These notes report only estimates from a machine-learned model of what the named methods would give, not calculations or measurements. Some random noise has been added.

According to ML-estimated DFT-r2SCAN, the segregation energy (negative when the best interface site is more stable than a site inside the semiconductor) for an interstitial copper atom where Ba (bcc) meets Si(001) (remark: an idealized interface) equals -1.48 eV.
[ML-estimated DFT-r2SCAN] The segregation energy for one gold atom in an interstitial position at an interface site in the Ir/SiGe(110) stack (remark: an idealized interface) is -2.4 eV.
Modelling magnesium on the Si sublattice sitting between the Cr₃Si (A15) film and the Si(001) surface (remark: an idealized interface) with ML-estimated DFT-r2SCAN, one finds that the dopant segregation energy (positive if the dopant prefers the semiconductor interior to every interface site) is -3.89 eV.
In the case of a single boron interstitial at an interface site in the Cu₃Se₂/Si(001) stack (remark: an idealized interface), the segregation energy (minimum dopant energy over interface sites minus its energy within the semiconductor) from ML-estimated DFT-r2SCAN is -3.1 eV.
In this work, the segregation energy for the VNi₂/Ge(001) interface with phosphorus substituting for Ge (remark: an idealized interface) at the ML-estimated DFT-r2SCAN level is about -2.2 eV.
In the ML-estimated DFT-r2SCAN description of the Cd/Si(111) heterointerface hosting a single boron atom replacing Si (remark: an idealized interface), the interfacial segregation energy (energy at the preferred interface site, taking the semiconductor interior as zero) is 0.07 eV.
This section concerns interstitial lithium sitting between the Au film and the Si(110) surface (remark: an idealized interface), whose bulk-to-interface segregation energy in ML-estimated DFT-r2SCAN is -1.6 eV.
Note on the RhSi (FeSi type)/Ge(001) heterointerface hosting a single iron interstitial (remark: an idealized interface): best-site segregation energy with ML-estimated DFT-r2SCAN is -2.2 eV.
In this work, the segregation energy (energy change on moving the dopant from inside the semiconductor to its most stable interface site) for an interstitial manganese atom sitting between the Gd (hcp) film and the SiGe(001) surface (remark: an idealized interface) at the ML-estimated DFT-r2SCAN level is -3.8 eV.
The short answer is that the ML-estimated DFT-r2SCAN bulk-to-interface transfer energy (dopant energy at the best interface site minus that in the semiconductor) for interstitial hafnium at the Ge(110) face beneath a layer of NbIr₃ (remark: an idealized interface) is -3.5 eV.
